Calculated results with some random noise added

approximate HSE run on 3C-SiC (F-43m), C on Si's site next to O on C's site finished: charge-state transition level (+1/+2) referenced to the VBM = 1.75 eV
approximate HSE run on beta-gallia (#12), N-H pair (N_{O}–H_{i}) finished: charge-state transition level (0/+2) referenced to the VBM = 0.88 eV
approximate HSE run on monoclinic ZrO2 (P21/c), Ga on Zr's site next to Nb on Zr's site finished: E_b (Ga_{Zr}^-1 + Nb_{Zr}^-1 → (Ga_{Zr}–Nb_{Zr})^-2, positive means attraction) = 0.33 eV
approximate HSE run on HfZrO4 (HZO) (#7), Ga-Ti pair (Ga_{Hf}–Ti_{Hf}), ordered arrangement of the alloy atoms finished: E_b (neutral pair from neutral constituents, positive means attraction) = -0.14 eV
approximate HSE run on α-aluminium oxide, Ti-Y pair (Ti_{Al}–Y_{Al}) finished: charge-state transition level (0/+1) under the CBM = 4.13 eV
approximate HSE run on monoclinic HfO2 (P21/c), N on O's site next to N on O's site (remark: N_O–N_O(+6) may not be converged; the host may rearrange around N_O(+6); N_O(+6) may not be converged) finished: E_b (Fermi level at the host's own trapped hole's level, positive means attraction) = -1.85 eV
approximate HSE run on TiO2 (titania) (#141), diffusion of interstitial He, anatase, neutral charge state finished: migration barrier in all three dimensions = 0.29 eV
approximate HSE run on wurtzite GaN (P63mc), Cd on Ga's site next to interstitial H finished: E_b (n-type limit, E_F = E_c, positive means attraction) = -0.02 eV
approximate HSE run on w-aluminum nitride, Hf-Mg pair (Hf_{Al}–Mg_{Al}) finished: E_b (E_F = E_v + E_g/2, positive means attraction) = 0.4 eV
approximate HSE run on zinc-blende gallium(III) arsenide, H in an interstitial position finished: charge-state transition level (-1/+1) referenced to the VBM = 0.97 eV
approximate r²SCAN run on BN (boron nitride) (#194), diffusion of interstitial Cl, hexagonal, 1- charge state finished: 2D migration barrier in the (0 0 1) plane = 0.04 eV
approximate HSE run on alpha-quartz silicon dioxide, Hf-Mg pair (Hf_{Si}–Mg_{Si}) finished: E_b (n-type limit, E_F = E_c, positive means attraction) = -0.03 eV
approximate HSE run on c-silicon, Au-S pair (Au_{Si}–S_{Si}) finished: charge-state transition level (0/+1) referenced to the VBM = 0.39 eV
approximate HSE run on rhombohedral lanthanum aluminum oxide (#167), Mg-vacancy pair (Mg_{Al}–V_{La}) finished: E_b (E_F = E_v + E_g/2, positive means attraction) = -0.69 eV
approximate HSE run on β-silicon nitride, nitrogen–silicon divacancy (V_{N}–V_{Si}) (remark: v_Si can rearrange into a lower defect) finished: E_b (E_F = E_v + E_g/2, positive means attraction) = 4.54 eV
approximate r²SCAN run on In2O3 (indium sesquioxide) (#206), diffusion of interstitial Ge, bixbyite, 2+ charge state finished: migration barrier in all three dimensions = 0.52 eV